Estimated by a model fitted to DFT

P63/mmc V2AlC(0001) on P63/mmc Ti3SiC2(0001) by ML-r2SCAN+rVV10 => work of separation 4.97 J/m2
cubic HfC(100)/trigonal Ti6O(10-10) by ML-r2SCAN+rVV10 => work of separation 2.99 J/m2